Approximate values from a learned model for materials that may not exist:

Formula	Space group	System	Theory	Remark	Result
Er2O5S10Si3Sm4	P21/c	-	ML-DFT-r2SCAN	-	electronic permittivity by r2SCAN 5.42
monoclinic Lu2SiO5(10-1) covered by monoclinic Sb2AsS2(20-1)	-	-	ML-r2SCAN+rVV10 with HSE06 band edges	-	valence offset (film less substrate) 3.72 eV
ScBiSe2F12	P-1	-	ML-r2SCAN+U and HSE06	-	electronic permittivity 2.47
Ga-Zn-In-Sn-O glass (cation ratio Ga:Zn:In:Sn = 54:23:18:5)	-	-	ML-r2SCAN+rVV10	a learned potential made the glass	density 5.72 g/cm³
YNi2Al9 intermetallic	P6/mmm	-	ML-DFT-r2SCAN	-	resistivity at 300 K 22.4 μΩ cm
Er2Te4O11	C2/c	Te on Er's site, in the growth that favours it most	ML-r2SCAN with HSE06 band edges	further charges may be stable	formation energy with Fermi level in mid gap 0.82 eV
hexagonal SrPd5(0001)/tetragonal AlGaAs2(100) [zincblende (110)]	-	-	ML-r2SCAN+rVV10	this method failed a lab check	work of separation 2.56 J/m²
Si0.59375Ge0.40625/Ge0.90625Sn0.09375 on Al0.3125Ga0.6875P(001)	-	-	ML-HSE06 + spin-orbit coupling	this method failed a lab check	electron barrier from the first layer into the second -0.02 eV
C14H13Cl2NO4	P-1	Cl and N on each other's sites, charge: 0	ML-DFT-r2SCAN	-	energy to exchange two nearby atoms 2.44 eV
strontium calcium ruthenium hydride SrCaRuH6	C2	-	ML-DFT-r2SCAN	-	bulk modulus 54 GPa
potassium barium fluoride K2Ba3F8	P-3m1	-	ML-r2SCAN+rVV10	-	mean electron effective mass 0.59 electron masses
BaGa3Ir3MgZn	Cmc21	-	ML-DFT-PBEsol	-	formation energy -0.41 eV per atom
C2Cs2S (10-10) surface	P-3m1	-	ML-RPBE	-	adsorption energy of CO by RPBE -0.30 eV
hexagonal Ta4AlC3(0001) on tetragonal Cu2ZnGeS4(110)	-	-	ML-r2SCAN+rVV10 with HSE06 band edges	this method failed a lab check	electron barrier 0.63 eV
Sc2Ga3Co2Cu2 intermetallic	P4/mmm	-	ML-DFT-r2SCAN	-	plasma frequency 3.28 eV
CuLa2OP2	P-1	300 K	ML-DFT-r2SCAN	-	isotopically pure lattice thermal conductivity 4.1 W/(m K)
samarium manganese germanide SmMn2Ge2	I4/mmm	(001) slab	ML-RPBE	-	adsorption energy of H by RPBE -0.27 eV
Al14As2Hg7Se35Si	C2/c	-	ML-r2SCAN and r2SCAN+rVV10	-	static dielectric constant 11.7
Cu2GaAlTe4	I-4	N on Te's site	ML-DD-RSH-CAM	further charges may be stable	transition level above valence band (0/-1) 0.03 eV
amorphous Sb13Ge10Se77	-	-	ML-r2SCAN+rVV10	a learned potential made the glass	Young's modulus 15.0 GPa
junction between BaSnO3 and LaScO3 on a (001) Sr0.5Ca0.5ZrO3 substrate	-	-	an ML model of a dielectric-dependent hybrid + spin-orbit coupling	this method failed a lab check	hole barrier from the first layer into the second -0.60 eV
magnesium mercury zinc telluride Mg2HgZnTe4	I-4	mercury monovacancy (V(Hg))	ML-DFT-HSE06	further charges may be stable	transition level above valence band (0/-1) 0.60 eV
AsLaMgO6Ra	R3	neutral oxygen monovacancy (V(O)), μ_O at the O-rich limit	ML-DFT-r2SCAN	-	formation energy 4.27 eV
AsAuO4	C2/c	nitrogen dopant on an oxygen site (N(O))	ML-r2SCAN with HSE06 band edges	further charges may be stable	transition level above valence band (0/-1) 2.82 eV
Li10N3Cl	P-6m2	-	ML-DFT-HSE06	-	predicted band gap 2.45 eV
Hf28.3Ti3.9Ba3.2O58.8N5.8 glass	-	-	ML-r2SCAN+rVV10	a learned potential made the glass	formation energy -3.48 eV/atom
MgAg3In3 intermetallic	R-3	-	ML-DFT-PBEsol	-	shear modulus 23.0 GPa
Zr2TiN	P63/mmc	(10-10) surface	ML-DFT-r2SCAN	-	adsorption energy of NH3 by r2SCAN -1.37 eV
CaGe2N4Sr (100) surface	I-4	-	ML-DFT-r2SCAN	-	ionization potential 4.46 eV
calcium tungsten oxide CaW2O6	C2/m	-	ML-r2SCAN+U and HSE06	-	static dielectric constant 14.6
Zr3TeO8	Pca21	(010) surface	ML-DFT-r2SCAN	-	surface energy 0.74 J/m²
Nb3Au electrode on a-HfO2, with 4.5 O/nm² at the interface	-	-	ML-DFT-r2SCAN	a learned potential made the glass; this method failed a lab check	effective work function 4.11 eV